Output of a DFT surrogate for real and hypothetical materials.

Fe2Ni5 (space group C2/c), neutral Ni vacancy, Ni-rich / ML-r2SCAN / unrelaxed defect formation energy 1.74 eV
Ta2As (space group No. 162), neutral point defect V(Ta), at the Ta-rich extreme / ML-r2SCAN / unrelaxed defect formation energy 1.70 eV
potassium hexafluorotitanate(IV) (space group No. 164), neutral point defect V(F), at the F-rich extreme / ML-r2SCAN / unrelaxed defect formation energy 5.8 eV
ZrSe (space group P-6m2), neutral Zr vacancy, Zr-rich / ML-r2SCAN / unrelaxed defect formation energy 2.78 eV
ZnSe (space group F-43m), neutral Zn vacancy, Zn-rich / ML-r2SCAN+rVV10 / unrelaxed defect formation energy 4.03 eV
Sc3NbC (space group No. 59), neutral point defect V(C), at the C-rich extreme / ML-r2SCAN / unrelaxed defect formation energy 2.52 eV
Y5NiS4 (space group No. 12), neutral point defect V(S), at the S-rich extreme / ML-r2SCAN / unrelaxed defect formation energy 4.94 eV
Ti4VPd (space group No. 12), neutral point defect Va(V), at the V-rich extreme / ML-r2SCAN / unrelaxed defect formation energy 2.11 eV
TlSn (space group Fm-3m), neutral Tl vacancy, Tl-rich / ML-r2SCAN+rVV10 / unrelaxed defect formation energy 0.68 eV
Nb3Ir (space group Pm-3n), neutral Ir vacancy, Ir-rich / ML-r2SCAN / unrelaxed defect formation energy 5.6 eV
Hf5Nb35As24 (space group No. 84), neutral point defect V(As), at the As-rich extreme / ML-r2SCAN / unrelaxed defect formation energy 3.11 eV
Ga7InP8 (space group No. 216), neutral point defect V(In), at the In-rich extreme / ML-r2SCAN / unrelaxed defect formation energy 4.61 eV
WFe2B4 (space group No. 139), neutral point defect V(B), at the B-rich extreme / ML-r2SCAN / unrelaxed defect formation energy 0.77 eV
Zn2MnGaO5 (space group No. 46), neutral point defect V(Ga), at the Ga-rich extreme / ML-r2SCAN+U / unrelaxed defect formation energy 9.4 eV
LiCaH3 (space group No. 62), neutral point defect V(Li), at the Li-rich extreme / ML-r2SCAN / unrelaxed defect formation energy 3.65 eV
InAlN2 (space group No. 26), neutral point defect V(In), at the In-rich extreme / ML-r2SCAN / unrelaxed defect formation energy 6.7 eV
ZrAuCu (space group No. 194), neutral point defect V(Au), at the Au-rich extreme / ML-r2SCAN / unrelaxed defect formation energy 2.35 eV
Sr2CaMg2Ru5 (space group No. 194), neutral point defect V(Sr), at the Sr-rich extreme / ML-r2SCAN / unrelaxed defect formation energy 2.62 eV
CaNiO3 (space group R-3c), neutral Ca vacancy, Ca-rich / ML-r2SCAN+U / unrelaxed defect formation energy 11.2 eV
LaScC2 (space group No. 2), neutral point defect V(C), at the C-rich extreme / ML-r2SCAN / unrelaxed defect formation energy 2.11 eV
MgSe (space group F-43m), neutral Mg vacancy, Mg-rich / ML-r2SCAN / unrelaxed defect formation energy 5.8 eV
PdNi3Si8 (space group No. 221), neutral point defect V(Pd), at the Pd-rich extreme / ML-r2SCAN / unrelaxed defect formation energy 2.99 eV
Rh2SiGe (space group No. 225), neutral point defect V(Rh), at the Rh-rich extreme / ML-r2SCAN / unrelaxed defect formation energy 1.04 eV
Ti4SiN2 (space group No. 63), neutral point defect V(N), at the N-rich extreme / ML-r2SCAN / unrelaxed defect formation energy 4.25 eV